Neural-network predictions for known or invented materials (not first-principles results):

Compound; Functional; Remark; W_sep [J/m^2]
P63/mmc MoTe2(0001) on P63/mmc MoSe2(0001); ML-r²SCAN+rVV10; this method failed a lab check; 0.3
orthorhombic arsenic pentoxide (100) with a marcasite-type osmium diantimonide (110) overlayer; ML-r²SCAN+rVV10; this method failed a lab check; 1.4
P21 HfZrO4(001) [ferroelectric hafnia (100)] on Pnma BaSi2O5(100); ML-r²SCAN+rVV10; this method failed a lab check; 0.4
cation-ordered rock-salt lithium orthoniobate (100) with a tetragonal Ba₃TiS₅(001) overlayer; ML-r²SCAN+rVV10; this method failed a lab check; 0.6
Pm-3m LaPd3(110) on Pm-3m CsCl(110); ML-r²SCAN+rVV10; this method failed a lab check; 0.8
tetragonal praseodymium oxybromide (001) with a hexagonal praseodymium bromide (101̄1) overlayer; ML-r²SCAN+rVV10; this method failed a lab check; 0.3
Fm-3m Ag(110) on Fddd Sc2Se3(001); ML-r²SCAN+rVV10; this method failed a lab check; 1.0
orthorhombic strontium hafnate (010) with a cubic TiIr₃(100) overlayer; ML-r²SCAN+rVV10; this method failed a lab check; 2.5
orthorhombic Cs₂Se₃(010) with an orthorhombic nickel germanide (001) overlayer; ML-r²SCAN+rVV10; this method failed a lab check; 0.7
orthorhombic disilicon dinitride oxide (110) with an orthorhombic AuSn₄(010) overlayer; ML-r²SCAN+rVV10; this method failed a lab check; 1.1
hexagonal tungsten carbide (101̄0) with a trigonal discandium carbide (011̄1) overlayer; ML-r²SCAN+rVV10; this method failed a lab check; 3.7
R3m MoS2(0001) on Fm-3m TaN(100); ML-r²SCAN+rVV10; this method failed a lab check; 1.0